Ca2Pt6SiB (P6_3mc, hexagonal) by ML-r2SCAN => estimated band gap 0.0 eV
V3B2 (P4/mbm, tetragonal), (210) surface plane by ML-PBEsol => work function 4.6 eV
C16H12N2NiO5 (P1, triclinic), nickel vacancy by ML-HSE06 (remark: further charges may be stable) => transition level above valence band (0/-1) 1.6 eV
SrPd2Ga3 (Cmcm), (010) surface by ML-RPBE => adsorption energy of OH by RPBE -1.0 eV
Y3InO6 (R-3, rhombohedral) by ML-HSE06, on the structure from r2SCAN => electronic permittivity 3.6
RuCuZnAs (P4/nmm, tetragonal), (001) surface plane by ML-r2SCAN => work function 4.2 eV
β-Al1.5In0.5O3/β-Ga2O3 on β-In0.5Ga1.5O3(−201) by an ML model of a dielectric-dependent hybrid + spin-orbit coupling (remark: this method failed a lab check) => hole barrier from the first layer into the second -0.2 eV
amorphous (Al2O3)0.566(B2O3)0.142(ZrO2)0.23(P2O5)0.062 by ML-r2SCAN+rVV10 (remark: a learned potential made the glass) => density 3.3 g/cm³
amorphous Si59Y41 oxynitride with 37% N by an ML model of a learned potential => density 3.9 g/cm³
SiRh2 (Immm), Rh and Si on each other's sites, charge: 0 by ML-r2SCAN => energy to exchange two nearby atoms 2.5 eV
In(101) contact to ML BiOCl by ML-r2SCAN+rVV10 => unrelaxed work of separation 0.3 J/m²
LuZr7CuSiTc6 (R-3m, rhombohedral) by ML-PBEsol => shear modulus 64 GPa